{"compound": "Ta3B2(110) [P4/mbm] covered by HfN(100) [Fm-3m]", "method": "ML-r²SCAN+rVV10", "work function of the film minus that of the substrate [eV]": -2.78}
{"compound": "NdAsO4", "space_group": "P21/c", "system": "at 300 K", "method": "ML-r2SCAN", "coherence contribution to lattice thermal conductivity in percent": 10.6}
{"compound": "XeF4(100) [P21/c] covered by CaF2(111) [Fm-3m]", "method": "ML-r²SCAN+rVV10", "interfacial dipole [eV]": 0.25}
{"compound": "CoHf2O5", "space_group": "P63/mmc", "method": "ML-r²SCAN+U", "mean-field transition temperature T_MF [K]": 45}